Neural-network predictions (not simulated directly):

| formula | symmetry | system | method | remark | result |
|---|---|---|---|---|---|
| tetragonal PtHg3Mg15S19 (101) surface | #89 | - | ML-r²SCAN+D4 | - | ionization energy 5.09 eV |
| hexagonal Cu6VHf2 | #191 | neutral Hf vacancy, hafnium-rich environment | ML-r2SCAN | - | formation enthalpy 2.93 eV |
| trigonal NaB12CP | #147 | - | ML-r2SCAN | - | clamped-ion dielectric permittivity ε(∞) 6.82 |
| Si(100)–LaTe interface, with interfacial Ge | - | - | ML-r²SCAN with HSE06 band edges | this method failed a lab check | E_c − E_F at the interface 0.39 eV |
| tetragonal CoSr2N | #140 | - | ML-r2SCAN | - | shear modulus μ 28.7 GPa |
| monoclinic SnNiLi2Si4O12 | #5 | - | ML-r2SCAN | - | shear modulus μ 64 GPa |
| hexagonal Ti | #194 | isolated Cu impurity | ML-r2SCAN | - | solution energy referenced to the solute's elemental chemical potential 0.38 eV |
| Tl2Ag5O6 | P-31m | (0001) surface | ML-r2SCAN | - | surface energy per unit area 0.58 J/m2 |
| PbMg3(CO3)4 | R32 | at 300 K | ML-r²SCAN+U | - | isotopically pure κ_ph 2.92 W/(m·K) |
| NiPd3Te | I4/mmm | - | ML-r2SCAN | - | bulk modulus B 123 GPa |
| hexagonal CuY3GeSe7 | #173 | temp. 300 K | ML-r2SCAN | - | isotopically pure κ_ph 1.20 W/(m·K) |
| Fe | P63/mmc | dilute Sb solute | ML-r2SCAN | - | solution energy referenced to the solute's elemental chemical potential 0.67 eV |
| triclinic ReCr2Be2KF15 | #1 | - | ML-r²SCAN+U | - | valence-band hole effective mass 32 mₑ |
| trigonal In2Zn3Se6 (10-12) surface | #156 | - | ML-r2SCAN | - | surface energy per unit area 0.34 J/m2 |
| tetragonal Pd9Zr2Sc | #123 | - | ML-r2SCAN | - | predicted band gap E_g 0.00 eV |
| monoclinic Au2PtIrBa8 | #10 | - | ML-r2SCAN | - | plasma frequency 1.91 eV |
| tetragonal VTl2CsSe4 | #121 | temp. 300 K | ML-r2SCAN | - | isotopically pure κ_ph 0.287 W/(m·K) |
| Sr0.5Pb0.5Zr0.75Sn0.25O3/Ba0.5Sr0.5Zr0.75Sn0.25O3 on BaSnO3(001) | - | - | an ML model of a dielectric-dependent hybrid with spin–orbit coupling | this method failed a lab check | E_v(first layer) - E_v(second layer) 1.15 eV |
| monoclinic ordered FeCo3AuSe3.5S4.5 | #4 | - | ML-r²SCAN+rVV10 | - | direction-averaged coefficient of linear thermal expansion (CLTE) at 300 K 9.1 ppm/°C |
| Zn0.4375Cd0.5625Se/In0.625Ga0.375As heterojunction, pseudomorphic on InP(001) | - | - | ML-HSE06 with spin–orbit coupling | this method failed a lab check | E_v(first layer) - E_v(second layer) -0.84 eV |
| orthorhombic MoZnCu2Se4 | #31 | single Cu ↔ Zn site swap, charge: 0 | ML-r2SCAN | - | formation energy of a pair of neighbouring anti-site defects 0.11 eV |
| cubic HgV (210) surface | #221 | - | ML-r2SCAN | - | work function 4.19 eV |
| hexagonal Ga6AlY9S24 | #173 | S antisite on the Y site, at the allowed chemical potentials that minimize its formation energy | ML-r²SCAN+rVV10 with HSE06 band edges | further charges may be stable | defect formation energy at mid-gap 1.59 eV |
| triclinic CsGeSbMoO8 | #2 | - | ML-r2SCAN | - | valence-band hole effective mass 6.3 mₑ |
| Ba3SrSi4 | Pmm2 | (112) surface | ML-RPBE | - | RPBE adsorption energy of HCOO -2.84 eV |
| hexagonal Ga2Fe2S5 | #194 | neutral S vacancy, sulfur-rich environment | ML-r²SCAN+rVV10 | - | formation enthalpy 2.18 eV |
| Sr2HfO4 | I4/mmm | neutral O vacancy, O-rich | ML-r2SCAN | - | formation enthalpy 6.69 eV |
| monoclinic Cr2SeSI2 | #11 | - | ML-HSE06 | - | clamped-ion dielectric permittivity ε(∞) 7.64 |
| monoclinic ScSbSe3 | #11 | F dopant on a Se site | ML-HSE06 | further charges may be stable | (+/0) charge transition level above the VBM 0.69 eV |
| monoclinic ordered OsIn0.5Al1.5 | #5 | - | ML-r²SCAN+rVV10 | - | shear modulus μ 103 GPa |
| cubic MoW2Nb | #225 | - | ML-r2SCAN | - | plasma frequency 7.26 eV |
| orthorhombic ordered Ba2.5Sr2.5SbPO10 | #36 | - | ML-r2SCAN | - | predicted band gap E_g 3.44 eV |